Calculated results with some random noise added

crystal; space group; system; method; remark; result
polar orthorhombic HfO2; -; nearest-neighbor pair of a H atom at an interstitial site and an Y_Hf substitution; approximate HSE06; -; binding energy at E_F = the conduction band's bottom 0.56 eV
silicon; -; first-neighbour pair formed by a single In atom replacing Si and a single Sn atom replacing Si; approximate HSE06; -; pair binding energy at total charge 0 0.2 eV
HfZrO4; Pc; Ga on the Hf sublattice next to Ti substituting for Hf, an ordered alloy; approximate HSE06; "the host may rearrange around Ga_Hf–Ti_Hf(+2); the host may rearrange around Ga_Hf(+1)"; binding energy (attraction positive) for Ga_Hf(+1) + Ti_Hf(+1) → Ga_Hf–Ti_Hf(+2) 0.42 eV
hafnon, HfSiO4; -; complex of Si substituting for Hf and N at a site normally held by O at nearest-neighbour separation; approximate HSE06; N_O–Si_Hf(+4) may not be converged; binding energy (positive if they attract) (N_O(+4) + Si_Hf(0) → N_O–Si_Hf(+4)) 3.64 eV
diamond (C); -; first-neighbour pair formed by substitutional N on the C site and the Mg-on-C substitution; approximate HSE06; -; equilibrium binding energy at mid-gap 4.47 eV
alpha-Al2O3; R-3c; complex of Ge occupying one Al site and one C atom in place of a host O atom at nearest-neighbour separation; approximate HSE06; -; defect-pair binding energy for C_O(0) + Ge_Al(+1) → C_O–Ge_Al(+1) 1.28 eV
4H-SiC; -; complex of a F atom occupying a C site and Si in place of one C atom; approximate HSE06; -; binding energy of the complex formed via F_C(-1) + Si_C(0) → F_C–Si_C(-1) 1.15 eV
β-Si3N4; P63/m; nearest-neighbour pair of substitutional C on the N site and Al occupying one Si site; approximate HSE06; -; complex binding energy for total charge +1 0.04 eV